compound  space group  system  theory  remark  result
SrB$_2$S$_4$  No. 9  N substituting for S  ML-r²SCAN+rVV10 with HSE06 band edges  further charges may be stable  transition level above valence band (0/-1) 1.03 eV
Fr$_3$Ti$_2$P$_5$H$_{10}$  No. 119  (001) facet  ML-r²SCAN+rVV10  -  surface energy 0.20 J/m²
Y$_2$MgSnO$_6$  No. 146  native Y interstitial, in the growth that favours it most  ML-r²SCAN with HSE06 band edges  further charges may be stable  formation energy with Fermi level in mid gap 3.85 eV
Sr$_5$Sn$_2$As$_6$  No. 55  -  ML-HSE06 hybrid DFT  -  electronic permittivity 9.6
DySc$_2$Mg$_2$Ir  No. 123  -  ML-r2SCAN meta-GGA  -  bulk modulus 63 GPa
HfZrCaWON glass (17.6 at.% Hf, 10.7 at.% Zr, 5.4 at.% Ca, 4.6 at.% W, 33.3 at.% O and 28.4 at.% N)  -  -  ML-r²SCAN+rVV10  a learned potential made the glass  density 7.53 g/cm³
Sr$_8$PdIn$_2$  No. 131  -  ML-r2SCAN meta-GGA  -  plasma frequency 1.71 eV
gold  No. 229  S at infinite dilution  ML-r2SCAN meta-GGA  -  heat of solution from its element 1.39 eV
HfFe$_3$  No. 160  -  ML-r2SCAN meta-GGA  -  plasma frequency 3.16 eV
BaSr$_2$Zn$_2$Ge$_2$  No. 166  -  ML-r²SCAN+rVV10  -  predicted band gap 0.00 eV
Te-Ge-Se glass (33 at.% Ge and 5 at.% Se, balance Te)  -  -  ML-r²SCAN with HSE06's shift  a learned potential made the glass; this method failed a lab check  predicted Tauc gap 0.52 eV
InSb3O8  C2/m  -  ML-r2SCAN meta-GGA  -  hole mass 2.14 m_e
ZrNi$_2$Ga/GaP(001)  -  -  ML-r2SCAN meta-GGA  -  interface energy 0.32 J/m²
Si$_{17}$Bi$_{17}$Sb$_4$  No. 10  -  ML-r²SCAN+rVV10  -  shear modulus 18.3 GPa
Sr$_3$V$_2$Zn$_2$BiN$_4$  No. 12  (110) facet  ML-r2SCAN meta-GGA  -  work function 2.93 eV
Ca$_4$Si$_2$Ge$_5$N$_{12}$  No. 82  (100) facet  ML-r2SCAN meta-GGA  -  ionization energy 4.58 eV
TiCu2Au  Fm-3m  (211) surface  ML-r2SCAN meta-GGA  -  work function 4.30 eV
Am2Mn2IrSe8  Pnma  -  ML-r²SCAN, quasi-harmonic to first order  -  mean linear thermal expansion at 300 K by r2SCAN 13.6 10⁻⁶/K
Nb$_2$PTe$_4$  No. 14  -  ML-r²SCAN+rVV10  -  predicted band gap 0.00 eV
antifluorite Rh$_2$P(111)/tetragonal MoO$_2$(101)  -  -  ML-r²SCAN+rVV10  this method failed a lab check  work of separation 2.13 J/m²
Y$_9$Sc$_6$Al$_{25}$Fe$_2$Ag$_9$  No. 12  (20$\bar{3}$) facet  ML-r2SCAN meta-GGA  -  work function 3.85 eV
bcc Nb(110)/orthorhombic Sr$_2$PdO$_3$(001) stack  -  -  ML-r²SCAN+rVV10 with HSE06 band edges  this method failed a lab check  electron barrier 0.50 eV
lithium strontium orthophosphate  No. 13  (001) facet, from the bulk band edges  ML-HSE06 hybrid DFT  -  ionization energy 6.84 eV
Se-Te-Sb glass (37 at.% Te and 25 at.% Sb, balance Se)  -  -  ML-r²SCAN+D3  a learned potential made the glass  formation energy -0.04 eV/atom